Surrogate-model predictions

Pm-3m CuAu3(111) on Pm-3m ThRh3(100) was studied in ML-r2SCAN+rVV10, where its work of separation equals 3.07 J/m2.
P63/m Nb3S4(11-20) on Fm-3m BaSe(100) was studied in ML-r2SCAN+rVV10 (remark: this method failed a lab check: work of separation), where its work of separation equals 0.44 J/m2.
Within ML-r2SCAN+rVV10, a CaWO$_{4}$ (101) [I4$_{1}$/a]/LaNbO$_{4}$ (110) [C2/c] stack is found to have a work of separation of 2.1 J/m2.
a HoS (100) [Fm$\bar{3}$m]/LaGaO$_{3}$ (100) [Pnma] stack was studied in ML-r2SCAN+rVV10 (remark: this method failed a lab check: work of separation), where its work of separation equals 1.48 J/m2.
Cmcm TiSi2(010) on Pm-3m Ni3Ge(110) was studied in ML-r2SCAN+rVV10, where its work of separation equals 5.1 J/m2.
F-43m CdTe(100) on P42/mnm CoF2(110) was studied in ML-r2SCAN+rVV10, where its work of separation equals 0.49 J/m2.
a KF (100) [Fm$\bar{3}$m]/MgGeAs$_{2}$ (001) [I$\bar{4}$2d] stack was studied in ML-r2SCAN+rVV10, where its work of separation equals 0.19 J/m2.
a CaZrO$_{3}$ (010) [Pnma]/NaCl (100) [Fm$\bar{3}$m] stack was studied in ML-r2SCAN+rVV10, where its work of separation equals 1.12 J/m2.
a Sr$_{2}$Ru$_{3}$O$_{10}$ (100) [C2/m]/ZrRh$_{3}$ (110) [Pm$\bar{3}$m] stack was studied in ML-r2SCAN+rVV10, where its work of separation equals 3.45 J/m2.
Within ML-r2SCAN+rVV10, a NbP (101) [I4$_{1}$md]/As$_{2}$Te$_{3}$ (100) [C2/m] stack (remark: this method failed a lab check: work of separation) is found to have a work of separation of 0.83 J/m2.
Within ML-r2SCAN+rVV10, C (110) (diamond structure) with a CuZn (110) overlayer (remark: this method failed its lab check) is found to have a work of separation of 2.97 J/m2.
Within ML-r2SCAN+rVV10, a Mo$_{3}$Si (100) [Pm$\bar{3}$n]/Si$_{2}$CN$_{4}$ (100) [Aea2] stack (remark: this method failed a lab check: work of separation) is found to have a work of separation of 2.07 J/m2.
Within ML-r2SCAN+rVV10, a ScS (100) [Fm$\bar{3}$m]/NbSe$_{3}$ (001) [P2$_{1}$/m] stack is found to have a work of separation of 1.15 J/m2.
Within ML-r2SCAN+rVV10, a Cs$_{2}$Se$_{3}$ (010) [Cmc2$_{1}$]/AlAs (100) [F$\bar{4}$3m] stack is found to have a work of separation of 0.69 J/m2.
Within ML-r2SCAN+rVV10, a Pt$_{3}$Ge$_{2}$ (101) [Pnma]/Ni$_{2}$Si (100) [Pnma] stack is found to have a work of separation of 3.01 J/m2.
Within ML-r2SCAN+rVV10, a Ga (111) [Cmce]/Y$_{2}$BiO$_{2}$ (101) [I4/mmm] stack is found to have a work of separation of 1.11 J/m2.